Estimated by a model fitted to DFT

polar orthorhombic HfO2 (Pca21), vacancy–Te complex (V_{Hf}–Te_{O}) by estimated HSE06 hybrid DFT -> association energy (Te_{O} (q = +4) + V_{Hf} (q = 0) → (Te_{O}-V_{Hf}) (q = +4), positive = bound) 7.51 eV
theta-Al2O3 (C2/m), Hf on Al's site next to Zn on Al's site by estimated HSE06 hybrid DFT -> association energy (neutral pair from neutral constituents, positive = bound) 5.36 eV
4H-SiC, C–Ge complex (C_{i}–Ge_{C}) by surrogate HSE06 hybrid DFT (remark: shallow levels aren't counted) -> double donor level (2+/+) below E_c 1.77 eV